| crystal | symmetry | case | functional | remark | result |
|---|---|---|---|---|---|
| a-HfO2 with a crystalline NiPt metal gate | - | - | ML-r²SCAN | a learned potential made the glass; this method failed a lab check | effective metal work function 5.05 eV |
| orthorhombic SrCaZn8S10 | Cmmm | - | ML-r²SCAN | - | electronic part of the relative permittivity at the r²SCAN level 5.40 |
| film of NbIr on O-terminated diamond(111) | - | - | ML-r²SCAN | - | interface energy -3.59 J/m² |
| tetragonal Ag2CdGeS4 | I-4 | Co_Ge center, at the chemical potential limit most favorable to the defect | ML-r²SCAN with HSE06 band edges | further charges may be stable | formation energy with the Fermi level at midgap 1.18 eV |